At the ML-r2SCAN meta-GGA level, an amorphous SiO2–HfO2 dielectric stack incorporating a layer of Sn–Ba–O with cation fractions of 75% Sn and 25% Ba (remark: a learned potential made the glass; this method failed a lab check; the HfO2 is largely crystalline) shows a threshold shift of -0.442 V.

At the ML-r2SCAN meta-GGA level, an amorphous SiO2–HfO2 dielectric stack incorporating a layer of Dy–Gd–O with cation fractions of 75% Dy and 25% Gd (remark: a learned potential made the glass; this method failed a lab check; the HfO2 is largely crystalline) shows a threshold shift of -0.401 V.

At the ML-r2SCAN meta-GGA level, an amorphous SiO2–HfO2 dielectric stack incorporating a layer of Ba–Ta–O with cation fractions of 50% Ba and 50% Ta (remark: a learned potential made the glass; this method failed a lab check; the HfO2 is largely crystalline) shows a threshold shift of -0.784 V.

According to ML-r2SCAN meta-GGA, an amorphous SiO2–HfO2 dielectric stack incorporating a layer of Pm–Mo–O with cation fractions of 75% Pm and 25% Mo (remark: a learned potential made the glass; this method failed a lab check; the HfO2 is largely crystalline) has a threshold shift of -0.423 V.

According to ML-r2SCAN meta-GGA, an amorphous SiO2–HfO2 dielectric stack incorporating a layer of Pr–Ho–O with cation fractions of 75% Pr and 25% Ho (remark: a learned potential made the glass; this method failed a lab check; the HfO2 is largely crystalline) has a threshold shift of -0.552 V.

According to ML-r2SCAN meta-GGA, amorphous SiO2/HfO2 with an oxide layer of 75% Y and 25% Lu (remark: a learned potential made the glass; this method failed a lab check; the HfO2 is largely crystalline) has a threshold shift of -0.348 V.

At the ML-r2SCAN meta-GGA level, an amorphous SiO2–HfO2 dielectric stack incorporating a layer of Na–Dy–O with cation fractions of 75% Na and 25% Dy (remark: a learned potential made the glass; this method failed a lab check; the HfO2 is largely crystalline) shows a threshold shift of -1.351 V.

At the ML-r2SCAN meta-GGA level, amorphous SiO2/HfO2 with an oxide layer of 50% Cs and 50% Y, at 3.6×10¹⁴ cations/cm² (remark: a learned potential made the glass; this method failed a lab check; the HfO2 is largely crystalline) shows a threshold shift of -1.211 V.

At the ML-r2SCAN meta-GGA level, a-SiO2/UO_x/a-HfO2 (10.9×10¹⁴ U atoms/cm² in the interlayer) (remark: a learned potential made the glass; this method failed a lab check; the HfO2 is largely crystalline) shows a threshold shift of -0.257 V.

At the ML-r2SCAN meta-GGA level, amorphous SiO2/HfO2 with an oxide layer of 75% Pa and 25% Ta (remark: a learned potential made the glass; this method failed a lab check; the HfO2 is largely crystalline) shows a threshold shift of -0.207 V.

According to ML-r2SCAN meta-GGA, an amorphous SiO2–HfO2 dielectric stack incorporating a layer of Nb–Eu–O with cation fractions of 50% Nb and 50% Eu (remark: a learned potential made the glass; this method failed a lab check; the HfO2 is largely crystalline) has a threshold shift of -0.229 V.

According to ML-r2SCAN meta-GGA, an amorphous SiO2/HfO2 stack with an oxide layer whose cations are 50% lutetium and 50% scandium at a combined areal density of 3.6×10¹⁴ cm⁻² (remark: a learned potential made the glass; this method failed a lab check; the HfO2 is largely crystalline) has a threshold shift of -0.188 V.

At the ML-r2SCAN meta-GGA level, amorphous SiO2/HfO2 with a dipole layer of Ge oxide (remark: a learned potential made the glass; this method failed a lab check; the HfO2 is largely crystalline) shows a threshold shift of -0.060 V.

At the ML-r2SCAN meta-GGA level, an amorphous SiO2–HfO2 dielectric stack incorporating a layer of Mo–Y–O with cation fractions of 75% Mo and 25% Y (remark: a learned potential made the glass; this method failed a lab check; the HfO2 is largely crystalline) shows a threshold shift of -0.256 V.

According to ML-r2SCAN meta-GGA, an amorphous SiO2–HfO2 dielectric stack incorporating a layer of Gd–Ta–O with cation fractions of 50% Gd and 50% Ta (remark: a learned potential made the glass; this method failed a lab check; the HfO2 is largely crystalline) has a threshold shift of -0.209 V.

According to ML-r2SCAN meta-GGA, amorphous SiO2/HfO2 with an oxide layer of 75% Sc and 25% Ge (remark: a learned potential made the glass; this method failed a lab check; the HfO2 is largely crystalline) has a threshold shift of -0.119 V.

According to ML-r2SCAN meta-GGA, an amorphous SiO2–HfO2 dielectric stack incorporating a layer of C–Ag–O with cation fractions of 75% C and 25% Ag (remark: a learned potential made the glass; this method failed a lab check; the HfO2 is largely crystalline) has a threshold shift of -0.987 V.

According to ML-r2SCAN meta-GGA, an amorphous SiO2–HfO2 dielectric stack incorporating a layer of Ti–Ca–O with cation fractions of 75% Ti and 25% Ca (remark: a learned potential made the glass; this method failed a lab check; the HfO2 is largely crystalline) has a threshold shift of -0.266 V.

At the ML-r2SCAN meta-GGA level, an amorphous SiO2/HfO2 stack with an oxide layer whose cations are 50% boron and 50% vanadium at a combined areal density of 10.9×10¹⁴ cm⁻² (remark: a learned potential made the glass; this method failed a lab check; the HfO2 is largely crystalline) shows a threshold shift of -0.195 V.

At the ML-r2SCAN meta-GGA level, an amorphous SiO2–HfO2 dielectric stack incorporating a layer of Nb–W–O with cation fractions of 50% Nb and 50% W (remark: a learned potential made the glass; this method failed a lab check; the HfO2 is largely crystalline) shows a threshold shift of -0.215 V.

At the ML-r2SCAN meta-GGA level, an amorphous SiO2–HfO2 dielectric stack incorporating a layer of Ho–Ti–O with cation fractions of 50% Ho and 50% Ti (remark: a learned potential made the glass; this method failed a lab check; the HfO2 is largely crystalline) shows a threshold shift of -0.169 V.

At the ML-r2SCAN meta-GGA level, amorphous SiO2/HfO2 with an oxide layer of 75% Ga and 25% Pr (remark: a learned potential made the glass; this method failed a lab check; the HfO2 is largely crystalline) shows a threshold shift of -0.135 V.

According to ML-r2SCAN meta-GGA, amorphous SiO2/HfO2 with an oxide layer of 75% B and 25% Te (remark: a learned potential made the glass; this method failed a lab check; the HfO2 is largely crystalline) has a threshold shift of -0.567 V.

At the ML-r2SCAN meta-GGA level, an amorphous SiO2–HfO2 dielectric stack incorporating a layer of La–W–O with cation fractions of 50% La and 50% W (remark: a learned potential made the glass; this method failed a lab check; the HfO2 is largely crystalline) shows a threshold shift of -0.418 V.